Estimates for ideal, clean interfaces

| Compound | Functional | Remark | Work of separation W_sep [J m⁻²] |
|---|---|---|---|
| magnesium (0001) [P6_3/mmc]/Ti2GaN (10-11) [P6_3/mmc] stack | ML-r2SCAN+rVV10 | - | 1.84 |
| magnesium (0001) bonded to O-terminated PdCoO2 (0001) | ML-r2SCAN+rVV10 | this method has passed no lab check, and failed one on pairs that react | 4.76 |
| titanium trialuminide (001) [I4/mmm]/LaCuO3 (01-12) [R-3c] stack | ML-r2SCAN+rVV10 | - | 7.62 |
| Fm-3m Pd(100) on Fm-3m Co2MnAl(111) | ML-r2SCAN+rVV10 | - | 4.73 |
| Cmcm YSi(111) on Pm-3m NiAl(110) | ML-r2SCAN+rVV10 | - | 2.3 |
| P6/mmm YGa2(0001) on P63/mmc Zr2InN(0001) | ML-r2SCAN+rVV10 | - | 3.26 |
| lithium (110) [Im-3m]/strontium zirconate (010) [Pnma] stack | ML-r2SCAN+rVV10 | this method failed a lab check: work of separation | 1.13 |
| tungsten carbide (10-10) [P-6m2]/Sr3Sn2O7 (100) [Cmcm] stack | ML-r2SCAN+rVV10 | this method failed a lab check: work of separation | 0.66 |
| CaTi2O4 (001) [Cmcm]/nickel monoboride (010) [Cmcm] stack | ML-r2SCAN+rVV10 | - | 1.89 |
| silver (100) [Fm-3m]/pentamolybdenum trisilicide (110) [I4/mcm] stack | ML-r2SCAN+rVV10 | - | 2.55 |
| titanium silicon carbide (0001) [P6_3/mmc]/Zr5Al3C (10-10) [P6_3/mcm] stack | ML-r2SCAN+rVV10 | - | 3.5 |
| LaCd (100) [Pm-3m]/tantalum digermanide (10-10) [P6_222] stack | ML-r2SCAN+rVV10 | - | 2.81 |
| PtCoO2 (01-12) [R-3m]/terbium phosphate (100) [I4_1/amd] stack | ML-r2SCAN+rVV10 | this method failed a lab check: work of separation | 1.21 |
| niobium arsenide (001) [I4_1md]/diiridium phosphide (110) [Fm-3m] stack | ML-r2SCAN+rVV10 | - | 4.57 |
| Pm-3m LaMg(111) on Pm-3m TbZn(111) | ML-r2SCAN+rVV10 | - | 2.11 |
| zirconium diboride (11-20) [P6/mmm]/SrMg2N2 (10-11) [P-3m1] stack | ML-r2SCAN+rVV10 | this method failed a lab check: work of separation | 1.9 |
| Ru2Si (100) [Pnma]/Ge4As2Te7 (0001) [R-3m] stack | ML-r2SCAN+rVV10 | this method failed a lab check: work of separation | 2.61 |
| Pmmn TaNi3(100) on Fm-3m LaH2(110) | ML-r2SCAN+rVV10 | - | 1.89 |
| FeAl6 (111) [Cmcm]/platinum (100) [Fm-3m] stack | ML-r2SCAN+rVV10 | - | 5.17 |
| SiC2N4 (110) [Pn-3m]/hafnium oxide (111) [Fm-3m] stack | ML-r2SCAN+rVV10 | - | 0.44 |
| beryllium (0001) bonded to ditantalum silicide (112) | ML-r2SCAN+rVV10 | this method has passed no lab check, and failed one on pairs that react | 3.35 |
| LaRu2 (111) [Fd-3m]/Ti6Ge5 (110) [Ibam] stack | ML-r2SCAN+rVV10 | - | 3.01 |
| SrPd5 (10-10) [P6/mmm]/scandium diboride (11-20) [P6/mmm] stack | ML-r2SCAN+rVV10 | - | 4.65 |
| P63/mmc C(0001) on I-42d CaGeN2(110) | ML-r2SCAN+rVV10 | this method failed a lab check: work of separation | 0.38 |